Estimates for ideal, clean interfaces

crystal & method & remark & work of separation [J/m²] \\
\hline
tetragonal copper dialuminide (110)/cubic dysprosium dihydride (111) junction & ML-predicted r2SCAN+rVV10 & - & 1.81 \\
AuCu3-type TmIn$_3$(110)/cubic iridium(111) junction & ML-predicted r2SCAN+rVV10 & - & 3.47 \\
α-Pt$_2$Si(112)/orthorhombic Pd$_3$S(110) junction & ML-predicted r2SCAN+rVV10 & - & 2.82 \\
orthorhombic Ag$_3$Sn(100)/orthorhombic red lead (110) junction & ML-predicted r2SCAN+rVV10 & this method failed a lab check: work of separation & 0.75 \\
orthorhombic calcium sulfate (100)/rhombohedral boron subphosphide (0001) junction & ML-predicted r2SCAN+rVV10 & - & 0.88 \\
hafnium(0001)/rutile-type osmium dioxide (101) interface & ML-predicted r2SCAN+rVV10 & this method has passed no lab check, and failed one on pairs that react & 5.51 \\
hexagonal zinc(0001)/rutile iridium oxide (110) junction & ML-predicted r2SCAN+rVV10 & - & 2.11 \\
hexagonal ruthenium(10$\bar{1}$0)/orthorhombic yttrium monosilicide (111) junction & ML-predicted r2SCAN+rVV10 & - & 3.83 \\
I41/amd YSi2(101) on I4/mcm Co2B(101) & ML-predicted r2SCAN+rVV10 & - & 4.27 \\
cubic LaPb$_3$(110)/fcc palladium(110) junction & ML-predicted r2SCAN+rVV10 & - & 3.27 \\
tetragonal Hf$_3$Si$_2$(110)/orthorhombic RuGa$_2$(111) junction & ML-predicted r2SCAN+rVV10 & this method failed a lab check: work of separation & 3.57 \\
yttrium(0001)/silicon carbide (10$\bar{1}$0) (4H type) interface & ML-predicted r2SCAN+rVV10 & this method failed its lab check & 3.68 \\
Pm-3n Nb3Te(100) on Pm-3m YZn(110) & ML-predicted r2SCAN+rVV10 & - & 3.07 \\
Sr(001) on BiOCl(001) (matlockite structure) & ML-predicted r2SCAN+rVV10 & this method failed a lab check: a work of adhesion's change between two substrates & 0.82 \\
fcc palladium(111)/hexagonal PtSb(10$\bar{1}$0) junction & ML-predicted r2SCAN+rVV10 & - & 2.58 \\
trigonal SrMg$_2$Bi$_2$(0001)/rhombohedral antimony telluride (0001) junction & ML-predicted r2SCAN+rVV10 & - & 0.38 \\